Estimates, from a fitted model

Columns: ML-estimated elastic constant c33 [GPa]; ML-estimated melting point [kelvins]
ClF10Fe3Sr 69 980
tetragonal Mo5P3 (molybdenum phosphide) (space group I4/mcm) 390 2100
Ba3Hf2F14 (barium hafnium fluoride) 100 1200
TiCS3 38 840
La2ZrO5 (lanthanum zirconium oxide) 210 2600
Pt2As2Ce 190 1700
Sr2GeO4 170 2100
In3AsSe3 55 1200
Ce2MnHg2Pd2 110 1100
YB2Rh2C 310 2000
Al0.9Y0.1N (aluminum yttrium nitride) 310 2300
intermetallic NbSn3 160 1200
KNi3 120 1200
NdTlS2 (neodymium thallium sulfide) 79 1500
Rb3HCr2O8 42 860
SmAsS4 72 1200
BiEuSe2O 90 1400
RbCaBr3 38 970
intermetallic Pr0.9Er0.1 59 1200